| formula | symmetry | method | remark | estimated band gap [eV] |
|---|---|---|---|---|
| rhombohedral Lu<sub>3</sub>NdO<sub>6</sub> | R-3, rhombohedral | ML-HSE06 | 4f levels left out | 5.4 |
| Na4Li3Ag2Rh3Br18 | P-1 | ML-HSE06 | - | 2.3 |
| orthorhombic strontium sulphate | Pnma, orthorhombic | ML-GW (G₀W₀@r2SCAN) | - | 9.9 |
| orthorhombic Bi<sub>2</sub>TiO<sub>5</sub> | Pnma, orthorhombic | ML-HSE06 | - | 3.5 |
| TlTi2F7 | Pc | ML-HSE06 | - | 2.6 |
| orthorhombic Sr<sub>2</sub>VF<sub>7</sub> | Pmmn, orthorhombic | ML-HSE06 | - | 3.8 |
| rhombohedral Sr<sub>6</sub>LuAc(BO<sub>3</sub>)<sub>6</sub> | R-3, rhombohedral | ML-PBE0 | - | 6.9 |
| trigonal La<sub>3</sub>Y<sub>2</sub>Mg<sub>10</sub>V<sub>5</sub>N<sub>20</sub> | P3<sub>1</sub>21, trigonal | ML-evGW0 | - | 3.3 |